Surrogate-model predictions for real and hypothetical materials (not calculations).

compound & space group & system & method & ionization potential [eV] \\
\hline
Be2 O3 Zn1(001) & I$\bar{4}$m2 & from the bulk band edges & ML-HSE06 & 6.29 \\
Sr3SeS2 & Immm & (103) surface, from the bulk band edges & ML-HSE06 & 5.08 \\
Cr2 Ru1 S5(1$\bar{1}$0) & P$\bar{1}$ & from the bulk band edges & ML-HSE06 & 6.01 \\
O6 Pd1 Rh1 Sr3(11$\bar{1}$) & C2/c & from the bulk band edges & ML-r²SCAN & 2.68 \\
O7 Pb1 V2(10$\bar{1}$) & P$\bar{1}$ & from the bulk band edges & ML-r²SCAN & 8.68 \\
Ba1 Be4 Mg3 S16 Zn8(010) & P$\bar{1}$ & from the bulk band edges & ML-r2SCAN+rVV10 & 6.19 \\
RbLuMo2O8 & P-3m1 & (11-20) surface, from the bulk band edges & ML-r²SCAN & 8.40 \\
Ba2 Co1 O6 Ta1(331) & Fm$\bar{3}$m & from the bulk band edges & ML-HSE06 & 6.88 \\
Al7 P7 Si2(11$\bar{2}$0) & R3m & from the bulk band edges & ML-r²SCAN & 5.31 \\
As1 Rb3 Se4(100) & Pnma & from the bulk band edges & ML-r2SCAN+rVV10 & 4.60 \\
Se1 Sn1(110) & F$\bar{4}$3m & from the bulk band edges & ML-r²SCAN & 4.70 \\
Ca10AgO2(PO4)6 & R3 & (10-14) surface, from the bulk band edges & ML-r2SCAN+rVV10 & 5.57 \\
BiTiSbO6 & P-31c & (10-10) surface, from the bulk band edges & ML-HSE06 & 6.39 \\
As1 Bi1 O3(010) & Pna2$_{1}$ & from the bulk band edges & ML-r2SCAN+U & 6.07 \\
Cr2 Li2 O7(110) & P2$_{1}$/c & from the bulk band edges & ML-HSE06 & 9.51 \\
BaGd2PdO5 & P4/mbm & (100) surface, from the bulk band edges & ML-r²SCAN & 3.51 \\
CoGaB2O6 & C2/c & (111) surface, from the bulk band edges & ML-r²SCAN & 7.79 \\
As1 Ga1(10$\bar{1}$0) & P6$_{3}$mc & from the bulk band edges & ML-HSE06 & 5.18 \\
Ca1 K1 Mo1 O8 Re1(110) & P2/c & from the bulk band edges & ML-HSE06 & 8.20 \\
Cd2InOsO6 & P21/c & (010) surface, from the bulk band edges & ML-r²SCAN & 5.51 \\
MgHg2BeSe4 & I-42m & (001) surface, from the bulk band edges & ML-HSE06 & 5.89 \\
Nb1 O4 Y1(010) & C2/c & from the bulk band edges & ML-HSE06 & 8.45 \\
Co2Mn3O8 & C2/m & (110) surface, from the bulk band edges & ML-HSE06 & 7.34 \\
BaIn2As2O7 & R32 & (11-23) surface, from the bulk band edges & ML-HSE06 & 6.45 \\
Ba3 Ca1 Pb1 Se5(111) & P2/m & from the bulk band edges & ML-r2SCAN+rVV10 & 4.50 \\
Ir2MgO6 & P42/mnm & (100) surface, from the bulk band edges & ML-r²SCAN & 6.66 \\
As1 Br1 F3 Fr1(40$\bar{1}$) & C2/m & from the bulk band edges & ML-HSE06 & 6.79 \\
Al1 O6 Te1 Y1(2$\bar{1}$$\bar{1}$4) & P$\bar{3}$1c & from the bulk band edges & ML-r2SCAN+U & 7.75 \\
As2 Mg2 Sr1(10$\bar{1}$1) & P$\bar{3}$m1 & from the bulk band edges & ML-r2SCAN+rVV10 & 3.88 \\
Ga2 N3 Si1(010) & Cm & from the bulk band edges & ML-HSE06 & 6.02 \\
Ag1 As1 O3(010) & Cm & from the bulk band edges & ML-HSE06 & 7.44 \\
Cu2 O4 Sn1(111) & Cmmm & from the bulk band edges & ML-r²SCAN & 5.91 \\